These calculated values have been blurred a little, so none is exact

| compound | space group | case | method | remark | result |
|---|---|---|---|---|---|
| rutile GeO2 | - | complex of N at an O site and a H_i interstitial | approximate HSE06 | N_O–H_i(+4) may not be converged | depth of the +4/+1 level below the CBM 4.32 eV |
| monoclinic HfO2 | - | La substituting for Hf and Y substituting for Hf side by side | approximate HSE06 | - | stabilization energy of the pair in La_Hf(-1) + Y_Hf(-1) → La_Hf–Y_Hf(-2) -0.55 eV |
| monoclinic ZrO2 | P21/c | Sc on Zr's site next to interstitial F | approximate HSE06 | Sc_Zr–F_i(0) can rearrange into a lower defect; the host may rearrange around Sc_Zr–F_i(0); Sc_Zr–F_i can rearrange into a lower defect | charge transition level (0/-2) below the conduction band minimum 3.65 eV |
| hexagonal La2O3 | - | Au interstitial in the +1 charge state | approximate r2SCAN | - | migration enthalpy (within the (0 0 1) plane) 0.2 eV |
| silicon | - | Sn occupying one Si site directly beside the Se_Si substitutional defect | approximate HSE06 | - | position of the +2/+1 level above the VBM 0.64 eV |
| α-Al2O3 | - | Zn-on-Al substitution directly beside the C-on-Al substitution | approximate HSE06 | - | binding energy (attraction positive) for C_Al(-1) + Zn_Al(-1) → C_Al–Zn_Al(-2) 0.18 eV |
| BAs | - | -1 state of P in interstitial configuration, zinc-blende | approximate HSE06 | - | rate-limiting migration barrier (in all three dimensions) 1.78 eV |
| h-BN | P63/mmc | V_N defect in the first coordination shell of one O atom in place of a host N atom | approximate HSE06 | O_N–v_N(+1) has rearranged away from the named sites; O_N–v_N can rearrange into a lower defect | neutral complex dissociation energy -0.52 eV |